{"formula": "Sn2P5O15", "sg": "Pc", "xc": "ML-HSE06 hybrid DFT", "optical permittivity ε_opt": 2.8}
{"formula": "BaSrCeZrO6", "sg": "C2", "xc": "ML-HSE06, on the structure from r2SCAN", "high-frequency dielectric constant (HSE06)": 4.2}
{"formula": "KSbO3", "sg": "Cmcm", "xc": "ML-r2SCAN meta-GGA", "r2SCAN electronic dielectric constant": 3.2}
{"formula": "Ge3F8", "sg": "P21/c", "xc": "ML-HSE06 hybrid DFT", "optical permittivity ε_opt": 2.6}